Estimates from a network trained on simulations for possibly hypothetical materials:

Within ML-r2SCAN, BaGd2FeO5 [P4/mbm, #127] is found to have a hole mass of 10.5 m_e.

Within ML-r²SCAN+rVV10, C30H36N2O2 [P-1, #2] is found to have an electron effective mass of 6.0 m_e.

V5Al3 [P63/mcm] was studied in ML-r2SCAN, where its resistivity at 300 K equals 131 μΩ cm.

Within ML-HSE06, La2FeScO6 [P4/mmm] is found to have an estimated band gap of 3.40 eV.

Ge6Sb37S57 glass (at.%) was studied in ML-r²SCAN with HSE06's shift (remark: a learned potential made the glass; this method failed a lab check), where its estimated Tauc gap equals 1.62 eV.

Cd(0001) on LaAlO3(10−14) (rhombohedral perovskite structure) was studied in ML-r²SCAN+rVV10 with HSE06 band edges, where its electron barrier equals 1.25 eV.

Within ML-r2SCAN, neutral V(Cu) in YCuZn2 [Cmcm, #63] (Cu-rich) is found to have a formation energy of 0.92 eV.

The (001) surface of RbLiSnSe2 [C2/m] was studied in ML-r²SCAN+rVV10, where its ionization potential equals 3.56 eV.

A (10-12) slab of KTlSrCl6 [P-31c, #163] (from the bulk band edges) was studied in ML-HSE06, where its ionization potential equals 8.48 eV.

BaTa3W3N9 [R3m, #160] was studied in ML-r2SCAN, where its bulk modulus equals 182 GPa.

Ti2Sb [I4/mmm, #139] was studied in ML-r2SCAN, where its plasma frequency equals 2.70 eV.

Within ML-r²SCAN+rVV10 with HSE06 band edges, I4/mmm In(110) on Pnma Ca2Sn(001) (remark: this method failed a lab check) is found to have an electron barrier of 0.45 eV.

Br(Se) in LaAsSe3 [Pna21, #33] was studied in ML-r²SCAN+rVV10 with HSE06 band edges (remark: further charges may be stable), where its transition level above valence band (+1/0) equals 0.97 eV.

Within ML-r²SCAN with hybrid band edges, amorphous Er0.5Sr0.5O0.76N0.33 on GaN (remark: a learned potential made the glass; this method failed a lab check; 4f levels left out) is found to have an electron barrier of 0.62 eV.

Within ML-r²SCAN+rVV10, a bilayer of Nb2AgTe4 (remark: this method failed a lab check) is found to have a work of separation of 0.449 J/m².

Ni2ScPaO6 [R3m, #160] was studied in ML-r2SCAN, where its formation energy equals -2.75 eV/atom.

Si on V's site in Mg2VN3 [Cmc21] was studied in ML-HSE06 (remark: further charges may be stable), where its transition level above valence band (0/-1) equals 0.68 eV.

Within ML-r²SCAN+rVV10, In14Si25Te61 glass (at.%) (remark: a learned potential made the glass) is found to have a Young's modulus of 20.5 GPa.

Ca dissolved in Ni at 400 K was studied in ML-r2SCAN, where its free energy of segregation to grain boundaries equals -1.65 eV.

Within ML-r²SCAN+rVV10 with HSE06 band edges, AgAlO2(10-10)/CdAs2(100) is found to have a valence offset (film less substrate) of -1.80 eV.

SnO(001)/CaH2(011) was studied in ML-r²SCAN+rVV10 with HSE06 band edges, where its valence offset (film less substrate) equals 1.51 eV.

K(Ba) in Ba3Sc4O9 [R-3m, #166] was studied in ML-DD-RSH-CAM (remark: further charges may be stable), where its transition level above valence band (+1/0) equals 0.92 eV.

La4Sb3Cl [I4/mmm, #139] was studied in ML-r2SCAN, where its resistivity at 300 K equals 29.8 μΩ cm.

As2CoS3 [Cc, #9] was studied in ML-r2SCAN, where its estimated band gap equals 0.54 eV.

Ag migration by the vacancy mechanism in AgB4O6F [C2] (charge: 1, path: the easiest) was studied in ML-HSE06 on a learned potential's paths, where its migration barrier equals 0.66 eV.

ZnTiO3 [Pnma, #62] was studied in ML-HSE06, where its formation energy equals -2.48 eV/atom.

In17Te57Se26 glass (at.%) was studied in ML-r²SCAN+rVV10 (remark: a learned potential made the glass), where its Young's modulus equals 22.4 GPa.

AlxGa1−xAs (x = 0.5)/In0.5Al0.125Ga0.375As0.8125P0.1875, strained to InP (001) was studied in ML-HSE06 + spin-orbit coupling (remark: this method failed a lab check), where its hole barrier from the first layer into the second equals 0.01 eV.

Within ML-r2SCAN, NbIn4S11N2 [C2221, #20] is found to have an electronic permittivity of 6.07.

A (110) slab of Zr3Rh4Zn [P4/mmm, #123] was studied in an ML model of the study of adsorption in HSE06+D4 (starting from r²SCAN's structures), where its adsorption energy of O by HSE06+D4 equals -1.99 eV.

Within ML-r²SCAN with HSE06 band edges, Hf on Ac's site in AcPSe [I4mm] (remark: further charges may be stable) is found to have a transition level above valence band (+1/0) of 0.90 eV.

3C-SiC(110) contacted by MoIr was studied in ML-r²SCAN with HSE06 band edges (remark: this method failed a lab check), where its electron barrier equals 0.69 eV.